{"compound": "Al8Ca3Ba", "space_group": "R3m, rhombohedral", "method": "ML-DFT-r2SCAN", "B_0 [GPa]": 55}
{"compound": "Zn2Sn2SbP3", "space_group": "C2", "system": "Sb on P's site, in the growth that favours it most", "method": "ML-r²SCAN with HSE06 band edges", "remark": "further charges may be stable", "midgap formation energy [eV]": 0.12}
{"compound": "AuSbSe2", "space_group": "C2/c, monoclinic", "method": "ML-DFT-r2SCAN", "remark": "without LO-TO splitting", "highest optical phonon frequency at Γ [cm-1]": 217}
{"compound": "PmMg9ScSiMo3O23", "space_group": "I-4m2, tetragonal", "method": "ML-r²SCAN+rVV10", "remark": "4f levels left out", "predicted band-gap energy [eV]": 2.95}
{"compound": "Ni(111) on CaTiO3(100) (orthorhombic perovskite structure)", "method": "ML-r²SCAN+rVV10 with HSE06 band edges", "Schottky barrier Φ_n [eV]": 0.24}
{"compound": "Mg0.6875Cd0.3125Te/Cd0.8125Hg0.1875Te heterojunction, coherently strained to (110)-oriented Zn0.5Cd0.5Te", "method": "ML-HSE06 with spin–orbit coupling", "remark": "this method failed a lab check", "ΔE_c (second layer relative to the first layer) [eV]": -0.85}
{"compound": "TaBeLaSrO6", "space_group": "Pc, monoclinic", "system": "(010) surface, from the bulk band edges", "method": "ML-DFT-r2SCAN", "ionisation energy [eV]": 6.58}
{"compound": "Nb2Sr4Se9", "space_group": "P63/m, hexagonal", "method": "ML-DFT-r2SCAN", "m_h* [mₑ]": 1.18}